Estimated by a model fitted to DFT

FeCo (110) covered by NdPt<sub>2</sub> (110) by ML-predicted r2SCAN+rVV10 -> work of separation 3.34 J/m²
Pa-3 PdSb2(110) on I41/amd ScVO4(101) by ML-predicted r2SCAN+rVV10 (remark: this method failed a lab check: work of separation) -> work of separation 0.73 J/m²
GaO<sub>2</sub>H (100) covered by Y<sub>3</sub>TaO<sub>7</sub> (110) by ML-predicted r2SCAN+rVV10 -> work of separation 1.21 J/m²
Pd<sub>2</sub>Ge (10-10) covered by BaMoO<sub>3</sub> (110) by ML-predicted r2SCAN+rVV10 -> work of separation 1.29 J/m²
Sr<sub>2</sub>B<sub>2</sub>O<sub>5</sub> (001) covered by TiH<sub>2</sub> (112) by ML-predicted r2SCAN+rVV10 (remark: this method failed a lab check: work of separation) -> work of separation 1.28 J/m²
Fd-3m C(111) on Pm-3m Mg3NF3(100) by ML-predicted r2SCAN+rVV10 -> work of separation 1.63 J/m²
CoCr<sub>2</sub>O<sub>4</sub> (110) covered by MgAu (100) by ML-predicted r2SCAN+rVV10 (remark: this method failed a lab check: work of separation) -> work of separation 2.3 J/m²
Nb<sub>3</sub>Pt (111) covered by PtSe<sub>2</sub> (0001) by ML-predicted r2SCAN+rVV10 -> work of separation 2.7 J/m²